Surrogate-model predictions

[ML-predicted r2SCAN+rVV10] Fdd2 PtF4 (010) covered by Im-3m Nb (110) (remark: this method failed a lab check: work of separation): W_sep = 6.15 J m-2
[ML-predicted r2SCAN+rVV10] Pt (111) on top of Li3PO4 (010) (remark: this method failed a lab check: a work of adhesion's change between two substrates): W_sep = 0.75 J m-2
[ML-predicted r2SCAN+rVV10] Ti(0001) on ZnTiO3(10−14) (ilmenite structure) (remark: this method failed a lab check: a work of adhesion's change between two substrates): W_sep = 3.53 J m-2
[ML-predicted r2SCAN+rVV10] P4/nmm AgLaOS (001) covered by P-3m1 Er2O2Se (01-11): W_sep = 0.81 J m-2
[ML-predicted r2SCAN+rVV10] Pmn21 AgCu2PS4 (010) covered by Cmcm FeAl6 (001) (remark: this method failed a lab check: work of separation): W_sep = 1.5 J m-2
[ML-predicted r2SCAN+rVV10] P21/c As2S3(010) on Pnma LaYO3(100): W_sep = 0.6 J m-2
[ML-predicted r2SCAN+rVV10] Cmc21 Sr2Nb2O7 (010) covered by P6/mmm ThNi2 (10-10) (remark: this method failed a lab check: work of separation): W_sep = 1.94 J m-2
[ML-predicted r2SCAN+rVV10] Fd-3m C (110) covered by Pm-3m LuPd (110) (remark: this method failed a lab check: work of separation): W_sep = 3.7 J m-2
[ML-predicted r2SCAN+rVV10] P6/mmm LaZn5 (0001) covered by P6/mmm YCo5 (11-21): W_sep = 3.25 J m-2
[ML-predicted r2SCAN+rVV10] Ni (111) on top of LaAlO3 (11−20) (remark: this method failed a lab check: a work of adhesion's change between two substrates): W_sep = 1.45 J m-2
[ML-predicted r2SCAN+rVV10] P42/mnm Ti2N(110) on P4/nmm SrHCl(001) (remark: this method failed a lab check: work of separation): W_sep = 0.67 J m-2
[ML-predicted r2SCAN+rVV10] I4/mmm NbPd3(001) on Pm-3m PrCd(110): W_sep = 3.11 J m-2